a-Zr₁₅.₉Hf₁₀.₆Ti₅.₃Ta₁.₃O₆₆.₉; ML-r²SCAN with HSE06's shift (remark: a learned potential made the glass; this method failed a lab check); estimated Tauc band gap: 4.43 eV
a-Sc₀.₉Ta₀.₁O₁.₃₇N₀.₁₅/monolayer MoTe₂; ML-r²SCAN with hybrid band edges (remark: a learned potential made the glass; this method failed a lab check); ΔE_c (barrier for electrons): 2.02 eV